Formula; Space group; Method; Conduction-band effective mass [m_e]
Ba2Ca2SbAsO; I4mm, no. 107; ML-r²SCAN+rVV10; 0.229
MgAu2SnS4; P-4; ML-r²SCAN+rVV10; 0.42
BaCa7Cr8O32; C222_1, no. 20; ML-DFT (r2SCAN); 8.7
Na2Sr3Mo4O16; P1; ML-r²SCAN, without spin-orbit coupling, over all directions; 9.3
Cs2KPtF6; I4/mmm, no. 139; ML-r²SCAN+U; 7.5
GaAs3Se6; Cmc2_1, no. 36; ML-r²SCAN+rVV10; 0.54
K10Ca3MnCl20; Pmc21; ML-r²SCAN+U+rVV10; 10.1
K3SbS4; P-1, no. 2; ML-r²SCAN+rVV10; 0.93